CrGaO3 (R-3c), (01-18) surface, from the bulk band edges
functional: ML-r2SCAN+U
VBM depth below vacuum: 6.64 eV

(21-30) Cs2SnC3O surface (P-3m1, trigonal), from the bulk band edges
functional: ML-HSE06
VBM depth below vacuum: 3.43 eV

(001) La2ZrO5 surface (Pnma, orthorhombic), from the bulk band edges
functional: ML-r2SCAN
VBM depth below vacuum: 5.59 eV

(100) TaSNO3 surface (I4_1md, tetragonal), from the bulk band edges
functional: ML-r2SCAN
VBM depth below vacuum: 7.02 eV

(001) Cr2VBO6 surface (P2_1/c, monoclinic), from the bulk band edges
functional: ML-r2SCAN
VBM depth below vacuum: 4.78 eV

(01-12) TlBe2(BO3)Cl2 surface (R32, rhombohedral), from the bulk band edges
functional: ML-r2SCAN
VBM depth below vacuum: 7.11 eV

LaScInBSe6 (C2/c), (010) surface, from the bulk band edges
functional: ML-r2SCAN+rVV10
VBM depth below vacuum: 6.03 eV

(30-1) Cd2Zn2OSe3 surface (C2, monoclinic), from the bulk band edges
functional: ML-HSE06
VBM depth below vacuum: 6.30 eV

(010) Nd3GaS6 surface (Cmc2_1, orthorhombic), from the bulk band edges
functional: ML-HSE06
remark: 4f levels left out
VBM depth below vacuum: 7.24 eV

(001) germanium(II) iodide surface (C2/m, monoclinic), from the bulk band edges
functional: ML-HSE06
VBM depth below vacuum: 5.85 eV

Mg3Ta2O8 (C2/m), (111) surface, from the bulk band edges
functional: ML-r2SCAN
VBM depth below vacuum: 7.88 eV

TlCdI3 (Cm), (100) surface, from the bulk band edges
functional: ML-HSE06
VBM depth below vacuum: 6.27 eV

(011) Gd7B4ClO16 surface (P2_1/c, monoclinic), from the bulk band edges
functional: ML-HSE06
VBM depth below vacuum: 7.29 eV

(100) Y2ZnSe4 surface (Pnma, orthorhombic), from the bulk band edges
functional: ML-HSE06
VBM depth below vacuum: 6.83 eV

(011) LiRaYO3 surface (Cmcm, orthorhombic), from the bulk band edges
functional: ML-r2SCAN
VBM depth below vacuum: 4.15 eV

(10-14) nitrate of potash surface (R-3c, rhombohedral), from the bulk band edges
functional: ML-r2SCAN
VBM depth below vacuum: 6.50 eV